Estimated by a model fitted to DFT

Formula & Space group & Case & Method & Remark & Result \\
\hline
baddeleyite-type HfO2 & - & Lu on Hf's site next to Sn on Hf's site & ML-estimated HSE06 & - & binding energy in the neutral charge state 0.15 eV \\
AlAs & F-43m & substitutional Si on the As sublattice diffusing with a As vacancy, q = +2, zinc-blende & surrogate HSE06 & - & migration energy 2.24 eV \\
CaF2 & Fm-3m & nearest-neighbor pair of a P atom occupying a Ca site and Na on the Ca site & ML-estimated HSE06 & - & pair binding energy at total charge -4 -0.81 eV \\
hafnon, HfSiO4 & - & +3 state of interstitial P & surrogate r2SCAN & - & kinetic barrier to long-range diffusion 1.85 eV \\
C & Fd-3m & Co(C) diffusing via V(C), q = +2, diamond-cubic & ML-estimated r2SCAN & - & long-range migration barrier 7.26 eV \\
bulk 2H-MoS2 & - & Zr occupying one Mo site adjacent to one Si atom in place of a host Mo atom & ML-HSE06 & - & binding energy (positive if they attract) (Si_Mo(0) + Zr_Mo(-2) + h⁺ → Si_Mo–Zr_Mo(-1)) 0.47 eV \\
ZrO2 & P21/c & Na on interstitial sites [+1], monoclinic & surrogate r2SCAN & - & migration barrier 2.33 eV \\
litharge-type SnO & - & complex of a Si atom occupying an O site and W substituting for Sn & surrogate HSE06 & - & fixed-charge binding energy for Si_O(0) + W_Sn(+1) → Si_O–W_Sn(+1) 0.69 eV \\
anatase TiO2 & - & Be_Ti substitution next to a La_Ti substitution & ML-HSE06 & shallow levels aren't counted & ε(+1/0) referenced to the valence band edge 0.98 eV \\
Si3N4 & - & interstitially diffusing C [0], β-phase & ML-estimated r2SCAN & - & kinetic barrier to long-range diffusion 1.1 eV \\
β-Ga2O3 & - & Sr_Ga-Ga_i pair & surrogate HSE06 & - & binding energy of the pair in charge state 0 0.74 eV \\
cubic BN & - & C_N-Sc_B complex & ML-HSE06 & - & binding energy (positive if they attract) (C_N(+1) + Sc_B(0) → C_N–Sc_B(+1)) 0.39 eV \\
MgO & Fm-3m & As on O moving with a neighbouring V_O carrying total charge +3, rock-salt & estimated HSE06 & - & rate-limiting migration barrier 2.62 eV \\
zinc-blende InP & - & complex of arsenic at a phosphorus site and oxygen on the phosphorus site & ML-HSE06 & - & binding energy of the pair in charge state +1 0.12 eV \\
4H-SiC & P63mc & first-neighbour pair formed by a single Si atom replacing C and the Si monovacancy & surrogate HSE06 & shallow levels aren't counted & distance of the 0/-1 level below the conduction band 1.66 eV \\
hexagonal GaN & - & C on Ga's site next to Cu on Ga's site & ML-estimated HSE06 & - & energy lowering upon pairing, C_Ga(+1) + Cu_Ga(0) → C_Ga–Cu_Ga(+1) 1.09 eV \\
wurtzite ZnO & - & missing zinc atom paired with interstitial lithium & ML-HSE06 & - & binding energy (positive if they attract) (between neutral defects) 3.62 eV \\
bixbyite Y2O3 & - & arsenic atom occupying an yttrium site paired with interstitial beryllium & estimated HSE06 & - & neutral-state association energy 2.99 eV \\
InGaZnO4 & P2/m & V_O-Fe_i pair, an ordered alloy & ML-predicted HSE06 & - & binding energy (attraction positive) for v_O(+2) + Fe_i(+2) → v_O–Fe_i(+4) -0.84 eV \\
fluorite CeO2 & - & nearest-neighbor pair of germanium in place of one cerium atom and a calcium atom occupying a cerium site & ML-predicted HSE06 & shallow levels aren't counted & +1/0 thermodynamic level (from VBM) 0.75 eV \\
cubic Sc2O3 & Ia-3 & yttrium replacing a scandium atom beside a silicon atom occupying a scandium site & ML-predicted HSE06 & - & fixed-charge binding energy for Si_Sc(+1) + Y_Sc(0) → Si_Sc–Y_Sc(+1) 0.26 eV \\
rutile SnO2 & - & C on the O sublattice and N on the O sublattice on neighbouring sites & ML-predicted HSE06 & - & reaction energy gain for C_O(+3) + N_O(0) → C_O–N_O(+3) 3.64 eV \\
zinc-blende ZnTe & - & Ga on the Zn sublattice directly beside Cl substituting for Te & estimated HSE06 & - & binding energy (positive if they attract) (Cl_Te(+1) + Ga_Zn(+1) → Cl_Te–Ga_Zn(+2)) -0.11 eV \\
alpha-Al2O3 & R-3c & nearest-neighbor pair of indium replacing an aluminum atom and beryllium in place of one aluminum atom & ML-estimated HSE06 & shallow levels aren't counted & location of ε(0/-1) above the valence band edge 1.22 eV \\